ML-r2SCAN+rVV10 gives Se4 Te2 W3 in C2/m an estimated band gap Eg of 0.21 eV.

ML-r2SCAN meta-GGA gives BaMn2GeN4 in Pm an estimated band gap Eg of 0.04 eV.

ML-r2SCAN meta-GGA predicts that F1 I1 Pt1 Rh1 Se2 in P-42m has an estimated band gap Eg of 0.00 eV.

ML-r2SCAN+rVV10 gives F5 Se2 Si1 in C2/m an estimated band gap Eg of 0.86 eV.